Estimates for ideal, clean interfaces

compound, method, remark, result
CaAgAs(10-10) with a Nb3Se4(11-20) overlayer, ML-r2SCAN+rVV10, this method failed a lab check: work of separation, ideal work of separation (W_sep) 1.05 J/m^2
Fm-3m TiC(100) on P-3m1 NiTe2(0001), ML-r2SCAN+rVV10, -, ideal work of separation (W_sep) 0.65 J/m^2
hexagonal MoS2(0001) with a Gd2BiO2(001) overlayer, ML-r2SCAN+rVV10, this method failed a lab check: work of separation, ideal work of separation (W_sep) 2.24 J/m^2
CdF2(110) with a LaNi2(110) overlayer, ML-r2SCAN+rVV10, this method failed a lab check: work of separation, ideal work of separation (W_sep) 2.53 J/m^2
K(111) with a LiPd(0001) overlayer, ML-r2SCAN+rVV10, -, ideal work of separation (W_sep) 1.43 J/m^2
Pm-3m YMg(111) on Fm-3m Th(100), ML-r2SCAN+rVV10, -, ideal work of separation (W_sep) 1.81 J/m^2
P4/nmm BaHBr(001) on Pnma GdGaO3(100), ML-r2SCAN+rVV10, -, ideal work of separation (W_sep) 0.39 J/m^2
Cu(001)/BaO-terminated cubic perovskite-type BaZrO3(001) stack, ML-r2SCAN+rVV10, this method failed a lab check: a work of adhesion's change between two substrates, separation work 0.81 J/m^2
YPtSb(110) with a NbTe4(100) overlayer, ML-r2SCAN+rVV10, this method failed a lab check: work of separation, ideal work of separation (W_sep) 1.04 J/m^2
P63/mmc Zn(0001) on P-3m1 CaZn2P2(0001), ML-r2SCAN+rVV10, this method failed a lab check: work of separation, ideal work of separation (W_sep) 0.91 J/m^2
Pm-3m SmRh(110) on Pm-3n V3Ge(100), ML-r2SCAN+rVV10, -, ideal work of separation (W_sep) 3.29 J/m^2
NbSb2(001) with a ScSb(100) overlayer, ML-r2SCAN+rVV10, -, ideal work of separation (W_sep) 1.59 J/m^2
Ca4Bi2O(001) with a TiAlN2(110) [rock salt (100)] overlayer, ML-r2SCAN+rVV10, this method failed a lab check: work of separation, ideal work of separation (W_sep) 0.65 J/m^2
LaGaO3(001) with a BiFeO3(11-20) overlayer, ML-r2SCAN+rVV10, -, ideal work of separation (W_sep) 2.88 J/m^2
SrZnF4(112) with a Ge(111) overlayer, ML-r2SCAN+rVV10, -, ideal work of separation (W_sep) 0.94 J/m^2
CaAgP(0001) with a V3Sb(111) overlayer, ML-r2SCAN+rVV10, this method failed a lab check: work of separation, ideal work of separation (W_sep) 1.78 J/m^2
ZrS3(001) with a Rh2O3(100) overlayer, ML-r2SCAN+rVV10, -, ideal work of separation (W_sep) 1.08 J/m^2
Cu(001) on MoO2(100) (tugarinovite structure), ML-r2SCAN+rVV10, "this method has passed no lab check, and failed one on pairs that react", separation work 1.59 J/m^2
Os(10-10) with a Ca(111) overlayer, ML-r2SCAN+rVV10, -, ideal work of separation (W_sep) 3.03 J/m^2
hexagonal GaN(0001)A with a cubic La(111) overlayer, ML-r2SCAN+rVV10, this method failed a lab check: work of separation, ideal work of separation (W_sep) 3.7 J/m^2
Sr3SnO(100) with a CoSn(10-10) overlayer, ML-r2SCAN+rVV10, -, ideal work of separation (W_sep) 1.75 J/m^2
Im-3m Ir3Ge7(110) on P4/mmm SrNb4O6(001), ML-r2SCAN+rVV10, -, ideal work of separation (W_sep) 1.38 J/m^2
Mo3Si(110) with a Zr3Te(110) overlayer, ML-r2SCAN+rVV10, -, ideal work of separation (W_sep) 4.65 J/m^2
BaSnF6(11-20) with a SrSn2As2(0001) overlayer, ML-r2SCAN+rVV10, this method failed a lab check: work of separation, ideal work of separation (W_sep) 0.28 J/m^2